Rough figures, taken from calculations and perturbed at random

According to approximate HSE06, the F_O-V_Al pair in α-Al2O3 (remark: v_Al can rearrange into a lower defect) has a Fermi-level-dependent binding energy at mid-gap of 1.59 eV. According to approximate HSE06, a single O atom replacing C next to a vacancy left by a missing C atom in 3C-SiC in F-43m has a +2/+1 level relative to the VBM of 1.43 eV. At the approximate HSE06 level, the Mg_Ga-V_Ga pair in wurtzite GaN (remark: Mg_Ga–v_Ga can rearrange into a lower defect) shows a -1/-2 ionization level above the VBM of 1.69 eV. According to approximate HSE06, the Lu_Hf-Y_Hf complex in baddeleyite-type HfO2 has a ε(0/-2) above the valence band maximum of 0.86 eV. According to approximate HSE06, the interstitial Sn atom, q = +2 in ZnS (zinc-blende) (remark: In r2SCAN a form with the displaced host atom further from the guest, or the host further rearranged, lies up to 0.2 eV below the lowest compact form) has a hopping barrier for long-range diffusion (in all three dimensions) of 0.25 eV.